At the ML-r2SCAN+rVV10 level, a film of Pb(111) on ThO2(110) (remark: this method failed a lab check) shows an interfacial cleavage energy of 0.6 J m⁻².

At the ML-r2SCAN+rVV10 level, a film of Al(111) on MgTiO3(0001) (remark: this method failed a lab check) shows an interfacial cleavage energy of 0.9 J m⁻².

According to ML-r2SCAN+rVV10, a film of Rh(111) on rock salt-structured TaN(110) (remark: this method failed a lab check) has an interfacial cleavage energy of 4.8 J m⁻².

According to ML-r2SCAN+rVV10, a film of Sc(0001) on ZnWO4(010) (remark: this method failed a lab check) has an interfacial cleavage energy of 3.1 J m⁻².

At the ML-r2SCAN+rVV10 level, a film of Zn(0001) on Ti-terminated Ti2AlN(0001) (remark: this method failed a lab check) shows an interfacial cleavage energy of 3.5 J m⁻².

At the ML-r2SCAN+rVV10 level, a film of Ta(110) on Al-terminated V2AlC(0001) (remark: this method failed a lab check) shows an interfacial cleavage energy of 4.3 J m⁻².

At the ML-r2SCAN+rVV10 level, a film of Cu3Au(111) on HfSi(210) (remark: this method failed a lab check) shows an interfacial cleavage energy of 2.8 J m⁻².

At the ML-r2SCAN+rVV10 level, a film of Au(001) on AlF3(11−20) (remark: this method failed a lab check) shows an interfacial cleavage energy of 0.3 J m⁻².

At the ML-r2SCAN+rVV10 level, a film of Hf(0001) on anatase-structured TiO2(101) (remark: this method failed a lab check) shows an interfacial cleavage energy of 2.6 J m⁻².

At the ML-r2SCAN+rVV10 level, a film of Pd(001) on B-terminated ScB2(11−21) (remark: this method failed a lab check) shows an interfacial cleavage energy of 4.5 J m⁻².

According to ML-r2SCAN+rVV10, a film of CoAl(110) on β-gallia-structured Ga2O3(100) (remark: this method failed a lab check) has an interfacial cleavage energy of 1.0 J m⁻².

At the ML-r2SCAN+rVV10 level, In(101) on KBr(110) (rock salt structure) (remark: this method failed a lab check) shows an interfacial cleavage energy of 0.3 J m⁻².

According to ML-r2SCAN+rVV10, a film of CuPd(110) on La-terminated La2SiO5(010) (remark: this method failed a lab check) has an interfacial cleavage energy of 1.0 J m⁻².

According to ML-r2SCAN+rVV10, TiAl(101) on SrF2(110) (fluorite structure) (remark: this method failed a lab check) has an interfacial cleavage energy of 0.7 J m⁻².

At the ML-r2SCAN+rVV10 level, a film of In(101) on TaB(101) (remark: this method failed a lab check) shows an interfacial cleavage energy of 2.3 J m⁻².

At the ML-r2SCAN+rVV10 level, Li(110) on Mo-ended MoB2(0001) (rhombohedral MoB2 structure) (remark: this method failed a lab check) shows an interfacial cleavage energy of 2.3 J m⁻².

At the ML-r2SCAN+rVV10 level, a film of Mg(0001) on diamond-structured C(110) (remark: this method failed a lab check) shows an interfacial cleavage energy of 3.2 J m⁻².

According to ML-r2SCAN+rVV10, a film of Cu3Au(111) on polar orthorhombic hafnia-structured HfO2(110) (remark: this method failed a lab check) has an interfacial cleavage energy of 1.3 J m⁻².

According to ML-r2SCAN+rVV10, a film of Au(001) on LaInO3(010) (remark: this method failed a lab check) has an interfacial cleavage energy of 1.6 J m⁻².

According to ML-r2SCAN+rVV10, NiAl(110) on NaTaO3(120) (orthorhombic perovskite structure) (remark: this method failed a lab check) has an interfacial cleavage energy of 0.8 J m⁻².

According to ML-r2SCAN+rVV10, a film of Al3Sc(111) on LiNbO3(11−20) (remark: this method failed a lab check) has an interfacial cleavage energy of 1.4 J m⁻².

At the ML-r2SCAN+rVV10 level, a film of Tl(0001) on NaCl(110) (remark: this method failed a lab check) shows an interfacial cleavage energy of 0.3 J m⁻².

According to ML-r2SCAN+rVV10, a film of Au(001) on Ti-terminated CaTiO3(010) (remark: this method failed a lab check) has an interfacial cleavage energy of 0.9 J m⁻².

According to ML-r2SCAN+rVV10, a film of Ca(111) on PdCoO2(01−12) (remark: this method failed a lab check) has an interfacial cleavage energy of 3.2 J m⁻².

According to ML-r2SCAN+rVV10, a film of CuAu(101) on Na2O(110) (remark: this method failed a lab check) has an interfacial cleavage energy of 1.1 J m⁻².

According to ML-r2SCAN+rVV10, a film of Cu3Au(111) on Ti-terminated Ti2AlN(0001) (remark: this method failed a lab check) has an interfacial cleavage energy of 4.3 J m⁻².

According to ML-r2SCAN+rVV10, Ni(111) on Ta3N5(110) (pseudobrookite structure) (remark: this method failed a lab check) has an interfacial cleavage energy of 2.2 J m⁻².

According to ML-r2SCAN+rVV10, a film of Bi(0001) on MoSi2(001) (remark: this method failed a lab check) has an interfacial cleavage energy of 0.9 J m⁻².

At the ML-r2SCAN+rVV10 level, a film of NiAl(110) on C54-structured TiSi2(001) (remark: this method failed a lab check) shows an interfacial cleavage energy of 3.1 J m⁻².

At the ML-r2SCAN+rVV10 level, a film of Rh(001) on Li-terminated LiAlO2(101) (remark: this method failed a lab check) shows an interfacial cleavage energy of 1.0 J m⁻².

According to ML-r2SCAN+rVV10, a film of Mg(0001) on Pd2Si(10−11) (remark: this method failed a lab check) has an interfacial cleavage energy of 2.2 J m⁻².

According to ML-r2SCAN+rVV10, a film of Cu(001) on Al-terminated Ti2AlN(0001) (remark: this method failed a lab check) has an interfacial cleavage energy of 3.5 J m⁻².